Predictions of a model fitted to DFT for materials that may not exist (not simulated directly)

With ML-r2SCAN, we obtain for largely disordered CaMo on amorphous HfO2 with 4.5 O/nm² between them (remark: a learned potential made the glass; this method failed a lab check) an effective workfunction Φ$_{eff}$ of 3.37 eV.
Calculations on the interface between Bi$_{3}$Zn and amorphous HfSiO$_{4}$ with ML-r2SCAN (remark: a learned potential made the glass; this method failed a lab check) yield an effective workfunction Φ$_{eff}$ of 4.37 eV.